Machine-learning estimates for possibly hypothetical materials

Formula & Symmetry & System & Theory & Remark & Result \\
\hline
Sm$_{11}$O$_{15}$N & P1 & nitrogen vacancy & ML-HSE06 & further charges may be stable; 4f levels left out & transition level above valence band (+1/0) 3.61 eV \\
Ag$_{15}$Hg(AsO$_{4}$)(SO$_{4}$)$_{3}$Mo$_{4}$ & R3 & - & ML-r²SCAN & - & electronic permittivity by r2SCAN 5.97 \\
lithium ditungstate & P$\bar{1}$ & chlorine on the oxygen site, under the most favorable growth conditions for the defect & ML-r2SCAN with HSE06 band edges & further charges may be stable & formation energy with Fermi level in mid gap 0.57 eV \\
niobium oxyphosphate & Cc & - & ML-r²SCAN & - & electronic permittivity by r2SCAN 3.70 \\
Y$_{5}$Ga$_{3}$ & P6$_{3}$/mcm & (21$\bar{3}$1) surface & ML-r²SCAN & - & work function 3.33 eV \\
InSe$_{2}$Br bilayer & - & - & ML-r2SCAN+rVV10 & this method failed a lab check & work of separation 0.249 J/m² \\
BaRuOF$_{4}$ & Pca2$_{1}$ & - & ML-HSE06 & - & static dielectric constant 10.6 \\
AsS$_{7}$ & P1 & sulfur interstitial, under the most favorable growth conditions for the defect & ML-r2SCAN+rVV10 with HSE06 band edges & further charges may be stable & formation energy with Fermi level in mid gap 0.41 eV \\
LaY$_{7}$NbSb$_{8}$Au$_{7}$ & P2 & - & ML-r²SCAN & - & phonon-limited resistivity at 300 K 78 μΩ cm \\
La$_{3}$CoAl & C2/m & - & ML-r²SCAN & - & predicted band gap 0.00 eV \\
Ba$_{3}$Zn$_{4}$Ga$_{4}$ & Immm & - & ML-r²SCAN & - & shear modulus 20.2 GPa \\
RhSbTe & P2$_{1}$3 & - & ML-r²SCAN & - & static dielectric constant 29.5 \\
RbCoHP$_{3}$O$_{10}$ & C2 & - & ML-HSE06 & - & predicted band gap 2.86 eV \\
K16Ca7ZnF32 & Pmmm & (010) surface & ML-r²SCAN & - & surface energy 0.36 J/m2 \\
Be$_{4}$Si$_{7}$Sn$_{2}$Ge$_{3}$As$_{14}$ & I$\bar{4}$ & - & ML-r2SCANh & - & static dielectric constant 12.3 \\
Er$_{5}$Si$_{3}$ on Si (001), with segregated Zn & - & - & ML-r²SCAN & - & interface energy 0.48 J/m² \\
a-Si$_{0.855}$N$_{0.145}$:H (31 at.% H, 1.966 g/cc) & - & - & ML-r²SCAN & a learned potential made the glass & static dielectric constant 10.4 \\
Sc$_{4}$SeS$_{5}$ & C2/m & arsenic on the selenium site, under the most favorable growth conditions for the defect & ML-r2SCAN with HSE06 band edges & further charges may be stable & formation energy with Fermi level in mid gap 0.87 eV \\
β-In0.25Ga1.75O3/β-Al0.25In0.5Ga1.25O3 on β-Al0.25In0.5Ga1.25O3(−201) & - & - & an ML model of a dielectric-dependent hybrid with spin–orbit coupling & this method failed a lab check & hole barrier from the first layer into the second -0.17 eV \\
LiMgSb & F$\bar{4}$3m & neutral antimony vacancy, Sb-rich limit & ML-r²SCAN & - & formation energy 4.09 eV \\
C$_{7}$H$_{6}$N$_{2}$O$_{3}$ & P2$_{1}$/c & (0 1 0) surface, from the bulk band edges & ML-HSE06 & - & ionization energy 6.37 eV \\
PN$_{5}$Se$_{3}$F$_{2}$ & R3m & - & ML-HSE06 & - & predicted band gap 2.54 eV \\
ML BiOCl/Cd (0001) interface & - & - & ML-r2SCAN+rVV10 with HSE06 band edges & this method failed a lab check & electron barrier -0.36 eV \\
YFe$_{2}$B$_{2}$ & P$\bar{1}$ & (1 2 2) surface & ML-r²SCAN & - & work function 3.79 eV \\